Compound, Space group, System, Theory, Remark, E(+/0) - E_VBM [eV]
tricalcium tungstate (Ca3WO6), R-3, Nd atom occupying a Ca lattice site (Nd_Ca), ML-hybrid DFT (HSE06), further charges may be stable; 4f levels left out, 3.92
sodium magnesium phosphate (NaMgPO4), P6_3, O self-interstitial (O_i), ML-hybrid DFT (HSE06), further charges may be stable, 1.02
Mg3SeS2, Immm, Tm on Mg's site, ML-hybrid DFT (HSE06), further charges may be stable; 4f levels left out, 3.21
Nb3CuO8, P2_1/c, Mg atom occupying a Cu lattice site (Mg_Cu), ML-hybrid DFT (HSE06), further charges may be stable, 1.44
BeCr3O10, P21/c, Cl on O's site, ML-r2SCAN with HSE06 band edges, further charges may be stable, 2.08
SnSiO4, F-43m, O vacancy defect (Vac_O), ML-DD-RSH-CAM, further charges may be stable, 3.96
iridium sesquisulfide (Ir2S3), Pbcn, interstitial H (H_i), ML-r2SCAN with HSE06 band edges, further charges may be stable, 1.40
calcium metaniobate (CaNb2O6), Pbam, F atom occupying an O lattice site (F_O), ML-hybrid DFT (HSE06), further charges may be stable, 3.92
Sr4AsP3Cl4O8, Cmcm, antisite Cl on the O sublattice (Cl_O), ML-r2SCAN with HSE06 band edges, further charges may be stable, 2.19
BaBi2B4O10, P21/c, V on Bi's site, ML-hybrid DFT (HSE06), further charges may be stable, 1.83
ZrW2O8, P213, Nb on Zr's site, ML-r2SCAN with HSE06 band edges, further charges may be stable, 3.74
AgCu2PSe4, I-42m, Tb on Ag's site, ML-hybrid DFT (HSE06), further charges may be stable; 4f levels left out, 0.75